formula & symmetry & system & functional & remark & result \\
\hline
LaMnInSe3 & P21/m & - & ML-HSE06 & - & estimated E$_{g}$ 1.9 eV \\
Ni$_{2}$MgY$_{6}$ & #156 & - & ML-r²SCAN & - & estimated E$_{g}$ 0.0 eV \\
In$_{3}$Sc$_{5}$Li & #193 & pair of In_Li and Li_In antisite defects, charge: 0 & ML-r²SCAN & - & close anti-site pair energy 0.9 eV \\
Cs2AgVTeSe3 & Cc & - & ML-r²SCAN & - & bulk modulus K 13 GPa \\
NaBiO2 & P213 & (110) surface & ML-r²SCAN & - & VBM depth below vacuum 4.9 eV \\
Ba4SnS5 & I4 & - & ML-HSE06 & - & estimated E$_{g}$ 2.6 eV \\
ordered Zn$_{0.25}$Cd$_{0.75}$Te & #215 & pair of Cd_Zn and Zn_Cd antisite defects, charge: 0 & ML-r²SCAN+rVV10 & - & close anti-site pair energy 0.0 eV \\
Au(100)–PtTe$_{2}$ monolayer interface & - & - & ML-r²SCAN+rVV10 with HSE06 band edges & this method failed a lab check & barrier height Φ$_{Bn}$ 0.8 eV \\